* Sr$_2$CoScO$_6$ (space group C2/m): ML-r2SCAN+U bare plasma frequency ω$_{pl}$ 1.77 eV
* SrFeAsO (space group P2$_1$/m): ML-r²SCAN estimated E$_{gap}$ 0.13 eV
* Sr$_3$In$_2$P$_4$ (space group C2/c): ML-r2SCAN+rVV10 electron effective mass m* 0.53 mₑ
* Fdd2 Ba3P4(010) on P63/mmc InSe(0001): ML-r2SCAN+rVV10 (remark: this method failed a lab check) work of interfacial separation 0.38 J/m^2
* glassy gallium-germanium-selenium (6 at.% Ga, 14 at.% Ge and 80 at.% Se): an ML model of a learned potential ρ 4.10 g/cc
* InP$_{0.875}$As$_{0.125}$/InP$_{0.8125}$As$_{0.1875}$ heterojunction on a (001) GaSb substrate: ML-HSE06+SOC (remark: this method failed a lab check) valence band offset E$_v$(InAs$_{0.125}$P$_{0.875}$) − E$_v$(InAs$_{0.1875}$P$_{0.8125}$) -0.02 eV
* Ba2SrWO6 (space group R-3), Sr vacancy, in the growth that favours it most: ML-r2SCAN with HSE06 band edges (remark: further charges may be stable) formation energy with the Fermi level at midgap 0.62 eV
* glassy silver-selenium-sulfur (8 at.% Ag, 31 at.% Se and 61 at.% S): ML-r2SCAN with HSE06's shift (remark: a learned potential made the glass; this method failed a lab check) estimated E$_g$ (Tauc) 1.34 eV
* F-43m InP(110) on Pm-3m BaMoO3(110): ML-r2SCAN+rVV10 (remark: this method failed a lab check) work of interfacial separation 1.26 J/m^2
* YPt6Sn (space group P4/mmm): ML-r²SCAN E$_{form}$ -0.73 eV per atom
* interface between NiIn and Al$_2$O$_3$: ML-r²SCAN (remark: a learned potential made the glass; this method failed a lab check) effective gate work function φ$_m$,eff 4.03 eV
* ZnTe/GaP0.25Sb0.75 on InAs(001): ML-HSE06+SOC (remark: this method failed a lab check) valence band offset E$_v$(ZnTe) − E$_v$(GaP$_{0.25}$Sb$_{0.75}$) -0.66 eV